Surrogate-model predictions

Formula & Theory & Remark & Result \\
\hline
TiSi2(010) [Cmcm] covered by hexagonal NbN(10-11) & surrogate r2SCAN+rVV10 & - & work of interfacial separation 3.5 J/m^2 \\
hexagonal Pm(0001) covered by orthorhombic Nb2C(201) & surrogate r2SCAN+rVV10 & - & work of interfacial separation 3.18 J/m^2 \\
interface between Pt(001) and W2C(101) (ζ-Fe2N type) & surrogate r2SCAN+rVV10 & this method has passed no lab check, and failed one on pairs that react & work of separation (WoS) 4.91 J/m^2 \\
orthorhombic InOF(011) covered by wolframite-type InNbO4(11-1) & surrogate r2SCAN+rVV10 & - & work of interfacial separation 1.66 J/m^2 \\
orthorhombic BaCu2S2(101) covered by cubic NiAl(110) & surrogate r2SCAN+rVV10 & this method failed a lab check: work of separation & work of interfacial separation 1.34 J/m^2 \\
Cd(0001) on Ta-ended TaN(10−12) (tungsten carbide structure) & surrogate r2SCAN+rVV10 & this method has passed no lab check, and failed one on pairs that react & work of separation (WoS) 2.72 J/m^2 \\
tetragonal InGaSb2(100) [zincblende (110)] covered by 3C-Ag(110) & surrogate r2SCAN+rVV10 & this method failed a lab check: work of separation & work of interfacial separation 1.22 J/m^2 \\
cubic HfW2(110) covered by cubic TiN(100) & surrogate r2SCAN+rVV10 & - & work of interfacial separation 3.25 J/m^2 \\
anti-Ruddlesden-Popper Na4OI2(001) covered by CuAu-I-type MnPt(101) & surrogate r2SCAN+rVV10 & this method failed a lab check: work of separation & work of interfacial separation 0.5 J/m^2 \\
hexagonal ScAl3C3(0001) covered by trigonal MgBe2N2(0001) & surrogate r2SCAN+rVV10 & - & work of interfacial separation 0.89 J/m^2 \\
monoclinic InGa3N4(010) [wurtzite (11-20)] covered by cubic HoTl(110) & surrogate r2SCAN+rVV10 & this method failed a lab check: work of separation & work of interfacial separation 2.24 J/m^2 \\
I4/mmm La2BiO2(103) on P63/mmc BaAgSb(11-20) & surrogate r2SCAN+rVV10 & this method failed a lab check: work of separation & work of interfacial separation 0.77 J/m^2 \\